In2AgCl4 (space group P21/c); ML-HSE; estimated band gap: 2.85 eV
rhombohedral Au3 In4 Mn2 Rb1 (space group #166); ML-r²SCAN; estimated band gap: 0.00 eV
amorphous 90.7SiO2·6Y2O3·3.3Ta2O5; an ML model of a learned potential; ρ_mass: 2.77 g/cm³
K2Ag2In (space group Immm), K migration by the interstitial mechanism, path: the easiest; ML-r2SCAN on a learned potential's paths; migration energy: 0.02 eV
VGe2 on ZnO(10-10); ML-r2SCAN with HSE06 band edges (remark: this method failed a lab check); electron barrier height: -0.16 eV
amorphous Hf57Al33Sr10 oxynitride with 6% N; ML-r2SCAN+rVV10 (remark: a learned potential made the glass); formation energy E_f: -3.42 eV/atom
orthorhombic K2 O12 Te3 Th1 (space group #62); ML-r²SCAN; effective mass of holes: 4.2 m_e
rhombohedral H12 N6 Na2 Sn1 (space group #148), point defect V_H; ML-HSE (remark: further charges may be stable); (0/-) level relative to the valence band maximum: 2.77 eV
Sb(0001) bonded to LaScO3(001); ML-r2SCAN+rVV10 with HSE06 band edges; electron barrier height: 3.31 eV
amorphous Al0.5Si0.5O1.209N0.361; ML-r2SCAN+rVV10 (remark: a learned potential made the glass); elastic modulus (E): 140 GPa
SrCr4Bi2PtO16 (space group P-3m1); ML-r2SCAN+U; average electron effective mass: 3.9 m_e
orthorhombic Al1 H6 Mg1 Rb1 (space group #74), (110) facet, from the bulk band edges; ML-HSE; ionisation energy: 5.59 eV
orthorhombic Ni1 Rh1 V1 W1 (space group #47); ML-r²SCAN; plasma energy ħω_p: 6.04 eV
amorphous 68.4ZrO2·16.4Ta2O5·15.1La2O3; ML-r2SCAN+rVV10 (remark: a learned potential made the glass); formation energy E_f: -3.56 eV/atom
Fe3Bi gate electrode on HfO2; ML-r²SCAN (remark: a learned potential made the glass); unrelaxed W_sep: 0.24 J m⁻²
amorphous SiO2/HfO2 with a mixed-oxide dipole layer (75% Lu, 25% Cs); ML-r²SCAN (remark: a learned potential made the glass; this method failed a lab check; the HfO2 is largely crystalline); Vth shift: -0.626 V
Li2Mg22N7Cl25 (space group P4/mmm); ML-r²SCAN; compression modulus: 60 GPa
tetragonal Al1 Rh2 Zn1 (space group #123); ML-r²SCAN; plasma energy ħω_p: 5.95 eV
amorphous Nb0.6Zr0.4O2.3 on SiGe; ML-r2SCAN with hybrid band edges (remark: a learned potential made the glass; this method failed a lab check); ΔEc (barrier for electrons): 0.70 eV
rhombohedral AlF3(01-12) grown on rhombohedral MgPSe3(0001); ML-r2SCAN+rVV10 with HSE06 band edges; valence band offset Ev(film) − Ev(substrate): -6.47 eV
Sc3Ni8SnBi8 (space group P-3); ML-r2SCAN+rVV10; shear modulus G: 36.7 GPa
hexagonal Sn1 V3 (space group #194), (0001) facet; ML-r²SCAN; workfunction: 4.53 eV
monoclinic Al1 Li2 Pa1 Pb1 S6 (space group #14); ML-r2SCAN+rVV10 (remark: without LO-TO splitting); ω_max(Γ): 454 1/cm
Li2S (space group Fm-3m), Li vacancy, in the growth that favours it most; ML-r2SCAN with HSE06 band edges (remark: further charges may be stable); defect formation enthalpy with the Fermi energy at midgap: 0.06 eV